Estimates, from a fitted model

For each compound: ML-estimated average volume per atom [Å³]; ML-estimated bulk modulus [GPa]
Cl7In6 | 29.7 17.1
Br3Ca3N | 25.5 38.8
Ca6CdFe4O25Si6 | 11.17 152
Ga3H3Pt | 12.57 67
As4Cu3F4K2O12 | 13.76 38.6
Ag3AlFe2Se6 | 23.3 48.5
orthorhombic IrO3Tm (Pnma) | 11.34 213
HgS3V | 20.4 39.0
RuO1.2S0.8 | 11.86 227
CoH10N3O14 | 9.50 19.1
BiTe0.69S0.31 | 31.6 39.5
CaY | 37.3 27.9
AsNiPdS5Zr2 | 18.53 81
SrSbTe3 | 33.7 32.7
CdNa2O6S2 | 13.75 41.4
In4Se7Sn | 28.2 29.3